Estimated by a model fitted to DFT

Mg<sub>2</sub>Si(111) covered by rhombohedral LaAlO<sub>3</sub>(01-12) / ML-r2SCAN+rVV10 / work per unit area to separate the interface into two free surfaces: 1.2 J/m^2
Im-3 IrAs3(110) on Pnma SrZrO3(001) / ML-r2SCAN+rVV10 / work per unit area to separate the interface into two free surfaces: 1.19 J/m^2
SnTe(111) covered by Zr<sub>2</sub>Ni(110) / ML-r2SCAN+rVV10 (remark: this method failed a lab check: work of separation) / work per unit area to separate the interface into two free surfaces: 2.55 J/m^2
ZrAl<sub>3</sub>(001) covered by Re(10-10) / ML-r2SCAN+rVV10 / work per unit area to separate the interface into two free surfaces: 4.57 J/m^2
P-31m PbSb2O6(11-20) on P63/mmc BaNiO3(10-10) / ML-r2SCAN+rVV10 / work per unit area to separate the interface into two free surfaces: 0.66 J/m^2
Cu<sub>2</sub>S(100) covered by KZnF<sub>3</sub>(110) / ML-r2SCAN+rVV10 / work per unit area to separate the interface into two free surfaces: 0.59 J/m^2
NdMg<sub>2</sub>(100) covered by YH<sub>2</sub>(110) / ML-r2SCAN+rVV10 / work per unit area to separate the interface into two free surfaces: 1.59 J/m^2
WC(11-20) covered by Zr(10-11) / ML-r2SCAN+rVV10 / work per unit area to separate the interface into two free surfaces: 4.79 J/m^2